Predictions of a model fitted to DFT for possibly hypothetical materials.

ML-r2SCAN run on Mg2AgSn (Pmm2) finished: second-order elastic constant C44 = 17.2 GPa
ML-r2SCAN+U run on K₂MgPO₃F₄ (P2₁/c) finished: second-order elastic constant C44 = 16.2 GPa
ML-r2SCAN run on Nb₅B₆ (Cmmm) finished: second-order elastic constant C44 = 231.7 GPa
ML-r2SCAN+U run on Mn₁₃Co₄Sb₂Si₂O₂₈ (C2/m) finished: second-order elastic constant C44 = 52.6 GPa
ML-r2SCAN run on Ti₂SnZn (P4/mmm) finished: second-order elastic constant C44 = 90.8 GPa
ML-r2SCAN run on Ce2Ni11B6 (Immm) finished: second-order elastic constant C44 = 93.4 GPa
ML-r2SCAN run on La2Hf9Sc10Co6N12 (P-3m1) finished: second-order elastic constant C44 = 80.3 GPa
ML-r2SCAN run on Cl5Zn2Au (Amm2) finished: second-order elastic constant C44 = 5.3 GPa
ML-r2SCAN run on CaLa2Zr3Ga3 (Cmmm) finished: second-order elastic constant C44 = 37.6 GPa
ML-r2SCAN run on Ag₃BiTe₂S₂ (I-42m) finished: second-order elastic constant C44 = 10.0 GPa
ML-r2SCAN+rVV10 run on La₂ZnBi (Cmcm) finished: second-order elastic constant C44 = 24.7 GPa
ML-r2SCAN run on AlNbO4 (C2/m) finished: second-order elastic constant C44 = 72.6 GPa
ML-r2SCAN run on MoRu₃ (Pmm2) finished: second-order elastic constant C44 = 166.1 GPa
ML-r2SCAN run on TiV₁₆Cu₇Pd₈ (P4₂/mcm) finished: second-order elastic constant C44 = 87.5 GPa
ML-r2SCAN+U run on NaMoO₃ (Pm-3m) finished: second-order elastic constant C44 = 76.8 GPa
ML-r2SCAN run on ZrNiAsPdN (I4/mmm) finished: second-order elastic constant C44 = 46.6 GPa
ML-r2SCAN+U run on Na₃SO₄ (I4/mmm) finished: second-order elastic constant C44 = 22.3 GPa
ML-r2SCAN run on LiMg2Ag (Fm-3m) finished: second-order elastic constant C44 = 49.9 GPa
ML-r2SCAN+rVV10 run on C₉H₇FO₄ (P-1) finished: second-order elastic constant C44 = 8.0 GPa
ML-r2SCAN run on Ca₄Ta₃Si₃PdPt (R3m) finished: second-order elastic constant C44 = 43.5 GPa
ML-r2SCAN+U run on Ba₃Co₄O₉ (C2) finished: second-order elastic constant C44 = 32.3 GPa
ML-r2SCAN run on GdScO₂S (P4mm) finished: second-order elastic constant C44 = 29.1 GPa
ML-r2SCAN run on MgPd₂Pt (I-4m2) finished: second-order elastic constant C44 = 81.9 GPa
ML-r2SCAN run on La2RhSn2 (C2/m) finished: second-order elastic constant C44 = 32.1 GPa